Learned estimates of DFT results

monoclinic KNa2GdI6 (space group Cc) by ML-r2SCAN+SOC → r2SCAN-calculated gap including spin-orbit effects 2.48 eV
monoclinic Rb2ZrSb2Se6 (space group P2/c) by ML-r2SCAN+SOC → r2SCAN-calculated gap including spin-orbit effects 1.17 eV
LiLaP2O7 (space group Pnma) by ML-r2SCAN+SOC → r2SCAN-calculated gap including spin-orbit effects 5.35 eV
triclinic Cu8Ge4O11 (space group P1) by ML-r2SCAN+SOC → r2SCAN-calculated gap including spin-orbit effects 0.54 eV